# Values estimated by a neural network

Formula & Space group & Method & Hole Frohlich coupling \\
\hline
Al7Ga7Te10S10 & Pc & ML-r2SCAN meta-GGA & 1.4 \\
BaCuTiSe3 & Cmcm & ML-r2SCAN+rVV10 and r2SCAN & 2.4 \\
SnSeO4 & P21/c & ML-r2SCAN meta-GGA & 5 \\
BaAl2TeO6 & C2/c & ML-r2SCAN meta-GGA & 8 \\
Ba4Ti8Ga3Sb3O24 & Cmmm & ML-r2SCAN meta-GGA & 4 \\
Gd2InAgPdF12 & P-1 & ML-r2SCAN meta-GGA & 15 \\
Na6P2O11 & P-4 & ML-r2SCAN meta-GGA & 26 \\
C10H12O14Y2 & P-1 & ML-r2SCAN+rVV10 and r2SCAN & 9 \\
Sr2AlInGa2S8 & P21/c & ML-r2SCAN meta-GGA & 3 \\
MgV2Rh3Sb3 & Cc & ML-r2SCAN+rVV10 and r2SCAN & 0.4 \\
Ca3Hg2Br2O10 & P21 & ML-r2SCAN+rVV10 and r2SCAN & 7 \\
Be19CrO20 & P-4m2 & ML-r2SCAN meta-GGA & 5 \\